Surrogate-model predictions

film of YCu5(0001) [P6/mmm] on Mg4Ta2O9(0001) [P-3c1]; ML-predicted r2SCAN+rVV10 (remark: this method failed a lab check: work of separation); W_sep: 1.49 J m-2
film of PrPt2(111) [Fd-3m] on Nb(110) [Im-3m]; ML-predicted r2SCAN+rVV10; W_sep: 3.48 J m-2
film of YRh2(110) [Fd-3m] on Cs2SnCl6(110) [Fm-3m]; ML-predicted r2SCAN+rVV10 (remark: this method failed a lab check: work of separation); W_sep: 1.52 J m-2
I-42d CuBS2(101) on Fm-3m SnTe(100); ML-predicted r2SCAN+rVV10; W_sep: 0.76 J m-2
film of Ti2GaC(0001) [P63/mmc] on Nb3Te(110) [Pm-3n]; ML-predicted r2SCAN+rVV10; W_sep: 3.99 J m-2
film of LaRu2(111) [Fd-3m] on NbRh3(100) [Pm-3m]; ML-predicted r2SCAN+rVV10; W_sep: 3.28 J m-2
rock salt-structured ZrN(001) covered by Be(0001); ML-predicted r2SCAN+rVV10 (remark: this method has passed no lab check, and failed one on pairs that react); W_sep: 2.28 J m-2
film of NbB(010) [Cmcm] on WC(10-10) [P-6m2]; ML-predicted r2SCAN+rVV10; W_sep: 5.42 J m-2
film of Al2O3(100) [C2/m] on K2MgH4(001) [I4/mmm]; ML-predicted r2SCAN+rVV10; W_sep: 0.38 J m-2
film of Ni3Si(110) [Pm-3m] on NbGe2(10-10) [P6222]; ML-predicted r2SCAN+rVV10; W_sep: 4.27 J m-2
film of Cu2SnTe3(101) [Imm2] on V2O5(001) [P21/m]; ML-predicted r2SCAN+rVV10 (remark: this method failed a lab check: work of separation); W_sep: 0.73 J m-2
film of InGaAs2(001) [P-4m2] [zincblende (100)] on CuAlO2(01-12) [R-3m]; ML-predicted r2SCAN+rVV10; W_sep: 0.78 J m-2
film of Pt3Ge2(100) [Pnma] on Co(110) [Fm-3m]; ML-predicted r2SCAN+rVV10; W_sep: 4.04 J m-2
film of NbSb2(10-1) [C2/m] on Hf3Ge2(100) [P4/mbm]; ML-predicted r2SCAN+rVV10; W_sep: 2.05 J m-2
film of WSe2(0001) [P63/mmc] on RbErO2(10-14) [R-3m]; ML-predicted r2SCAN+rVV10; W_sep: 0.41 J m-2
film of Be(0001) [P63/mmc] on ScAl3(111) [Pm-3m]; ML-predicted r2SCAN+rVV10; W_sep: 2.69 J m-2
MnP-structured PtSi(111) covered by Pb(001); ML-predicted r2SCAN+rVV10 (remark: this method has passed no lab check, and failed one on pairs that react); W_sep: 1.4 J m-2
Fm-3m TaC(100) on P6/mmm MgB2(10-11); ML-predicted r2SCAN+rVV10; W_sep: 2.06 J m-2
film of Zr5Te6(11-20) [P-3m1] on TmAu(110) [Pm-3m]; ML-predicted r2SCAN+rVV10; W_sep: 1.72 J m-2
film of Mo3Al2C(100) [P4132] on MoB(001) [I41/amd]; ML-predicted r2SCAN+rVV10; W_sep: 4.29 J m-2
I4/mcm TiSb2(101) on I4/mmm WSi2(101); ML-predicted r2SCAN+rVV10; W_sep: 1.96 J m-2
Pnma TiB(101) on Cmcm TaB(010); ML-predicted r2SCAN+rVV10; W_sep: 5.2 J m-2
film of Ag2F(10-10) [P-3m1] on Fe2B(101) [I4/mcm]; ML-predicted r2SCAN+rVV10; W_sep: 1.89 J m-2
Pm-3m AuZn(100) on Fm-3m Co2FeAl(110); ML-predicted r2SCAN+rVV10; W_sep: 3.07 J m-2
I4/mmm WSi2(101) on Pm-3m LaCd(111); ML-predicted r2SCAN+rVV10; W_sep: 2.47 J m-2
Pm-3m ScAl3(111) on P63/mmc V2AlC(0001); ML-predicted r2SCAN+rVV10; W_sep: 4.53 J m-2
film of FePt(101) [P4/mmm] on AgI(111)B [F-43m]; ML-predicted r2SCAN+rVV10 (remark: this method failed a lab check: work of separation); W_sep: 1.2 J m-2
film of TbHg(111) [Pm-3m] on Nb5Ge3(110) [I4/mcm]; ML-predicted r2SCAN+rVV10; W_sep: 3.07 J m-2
film of YZn(110) [Pm-3m] on AcH2(111) [Fm-3m]; ML-predicted r2SCAN+rVV10; W_sep: 1.52 J m-2
film of W(100) [Pm-3n] on La(100) [Fm-3m]; ML-predicted r2SCAN+rVV10; W_sep: 3.61 J m-2
film of NbAu2(11-20) [P6/mmm] on Au(111) [Fm-3m]; ML-predicted r2SCAN+rVV10; W_sep: 2.98 J m-2
film of YGe(010) [Cmcm] on PdCoO2(01-12) [R-3m]; ML-predicted r2SCAN+rVV10; W_sep: 2.61 J m-2